# Values estimated by a neural network for materials that may not exist (not simulated directly)

We ran ML-r²SCAN on AlNb on amorphous HfO2 (remark: a learned potential made the glass; this method failed a lab check) and found that its metal gate effective work function is 3.59 eV.
We ran ML-r²SCAN on amorphous Si–Y–O–N (26.7 at.% Si, 12 at.% Y, 41.1 at.% O and 20.2 at.% N) (remark: a learned potential made the glass) and found that its estimated bandgap with tail states is 3.62 eV.